Learned estimates of DFT results for real and hypothetical materials.

Na2CrFeS4 (space group R-3m) by ML-r2SCAN+rVV10 => isotopically pure average lattice thermal conductivity at 300 K (r2SCAN, BTE) 4 W/(m K)
a-Zr0.81Mg0.19O0.94N0.58 by ML-r2SCAN+rVV10 (remark: a learned potential made the glass) => Young modulus 144 GPa
CuAl2(110) covered by KCuO2(010) by ML-r2SCAN+rVV10 (remark: this method failed a lab check) => work per unit area to separate the interface into two free surfaces 1.1 J m⁻²
AlF3(01-12)/CaMg2N2(0001) heterointerface by ML-r2SCAN+rVV10 with HSE06 band edges => valence band discontinuity ΔE_v (positive if higher in AlF3) -7.2 eV
Nb4As3N (space group Pm-3m) by ML-r2SCAN => plasma frequency 6.2 eV
Ag2SiTe4Zn (space group I-4, tetragonal) by ML-r2SCAN => ion-clamped dielectric constant (r²SCAN) 9
a-(SiO2)0.656(SrO)0.286(Al2O3)0.058 by ML-r2SCAN+rVV10 (remark: a learned potential made the glass) => Young modulus 65 GPa
barium rhodium phosphide Ba3Rh7P2 (space group R-3m, rhombohedral), (01-11) face by ML-r2SCAN => work function Φ 2.7 eV
CCo2Ge2Zr2 (space group C2/m, monoclinic) by ML-r2SCAN => plasma frequency 2.9 eV
scandium thorium tantalum oxide ScThTaO6 (space group P42nm, tetragonal) by ML-HSE06 => ε_inf 4.3
Ni(100)/1L InSe contact by ML-r2SCAN+rVV10 => unrelaxed W_sep 1.9 J m⁻²
Co(10-10)/1L h-BN contact by ML-r2SCAN+rVV10 with HSE06 band edges (remark: this method failed a lab check) => φ_Bn 2.4 eV